# Machine-learning estimates (not calculations)

Compound, Method, Interface energy [J/m²]
Hf2Cu on 4H-SiC(0001), ML-r²SCAN, 1.0
InAs(100) contacted by Sc3CoC4, ML-r²SCAN, -0.3
AlP(001) contacted by Ir2Si, ML-r²SCAN, 0.7
AlSb(110) contacted by Ti3AlC2, ML-r²SCAN, 0.1